Neural-network predictions for possibly hypothetical materials

According to ML-r2SCAN with hybrid band edges, amorphous Nb0.6Si0.4O2.3 on 4H-SiC (remark: a learned potential made the glass; this method failed a lab check) has a conduction-edge offset (insulator relative to the semiconductor) of 0.26 eV.

According to ML-r2SCAN with hybrid band edges, amorphous Ta1O1.82N0.45 on SiGe (remark: a learned potential made the glass; this method failed a lab check) has a conduction-edge offset (insulator relative to the semiconductor) of 0.66 eV.

According to ML-r2SCAN with hybrid band edges, a film of a-Sc$_{0.6}$Y$_{0.4}$O$_{1.5}$ on InP (remark: a learned potential made the glass; this method failed a lab check) has a conduction-edge offset (insulator relative to the semiconductor) of 2.56 eV.

At the ML-r2SCAN with hybrid band edges level, a film of a-Si$_{0.7}$Ti$_{0.3}$O$_2$ on 3C-SiC (remark: a learned potential made the glass; this method failed a lab check) shows a conduction-edge offset (insulator relative to the semiconductor) of 2.10 eV.

At the ML-r2SCAN with hybrid band edges level, a film of a-Hf$_{0.7}$Nb$_{0.3}$O$_{2.15}$ on GaAs (remark: a learned potential made the glass; this method failed a lab check) shows a conduction-edge offset (insulator relative to the semiconductor) of 1.25 eV.

According to ML-r2SCAN with hybrid band edges, a film of a-TaO$_{1.52}$P$_{0.65}$ on 4H-SiC (remark: a learned potential made the glass; this method failed a lab check) has a conduction-edge offset (insulator relative to the semiconductor) of 0.08 eV.

According to ML-r2SCAN with hybrid band edges, a film of a-Hf$_{0.6}$Y$_{0.4}$O$_{1.8}$ on GaN (remark: a learned potential made the glass; this method failed a lab check) has a conduction-edge offset (insulator relative to the semiconductor) of 1.73 eV.

At the ML-r2SCAN with hybrid band edges level, amorphous Ta0.7Hf0.3O2.35 on monolayer WS2 (remark: a learned potential made the glass; this method failed a lab check) shows a conduction-edge offset (insulator relative to the semiconductor) of 0.93 eV.